# Machine-learning estimates for real and hypothetical materials (not first-principles results)

With ML-r²SCAN, we obtain for the (212) surface of Li13Ca11N12 (space group P1) a surface formation energy of 0.77 J m-2.
Calculations on the (30$\bar{1}$) surface of monoclinic GaB$_{31}$Sb$_{16}$P$_{16}$ (space group C2) with ML-r²SCAN yield a surface formation energy of 1.34 J m-2.
With ML-r2SCAN+rVV10, we obtain for the (110) surface of orthorhombic CsYHgSe$_3$ (space group Cmcm) a surface formation energy of 0.46 J m-2.
With ML-r²SCAN, we obtain for the (10-14) surface of Ca8ZnPt4Au3N4 (space group P3m1) a surface formation energy of 0.96 J m-2.
Calculations on the (10$\bar{1}$4) surface of rhombohedral V$_2$Mn$_2$N$_3$ (space group R$\bar{3}$m) with ML-PBEsol yield a surface formation energy of 1.97 J m-2.
With ML-PBEsol, we obtain for the (10-1) surface of Zn2MoSiN4 (space group Cm) a surface formation energy of 1.65 J m-2.
With ML-r²SCAN, we obtain for the (112) surface of orthorhombic Mg$_3$PtZn (space group Pmmn) a surface formation energy of 0.99 J m-2.
With ML-r²SCAN, we obtain for the (100) surface of cubic Pt$_2$ZrSn (space group Fm$\bar{3}$m) a surface formation energy of 1.31 J m-2.
With ML-r²SCAN, we obtain for the (10-12) surface of Hf2Fe3Si (space group P63/mmc) a surface formation energy of 2.65 J m-2.
Calculations on the (02-21) surface of SnCoMnF6 (space group R3) with ML-r²SCAN yield a surface formation energy of 0.38 J m-2.
With ML-r2SCAN+rVV10, we obtain for the (0001) surface of RhZn3As3 (space group R-3) a surface formation energy of 0.62 J m-2.
With ML-r2SCAN+rVV10, we obtain for the (010) surface of AgAsS2 (space group Cc) a surface formation energy of 0.45 J m-2.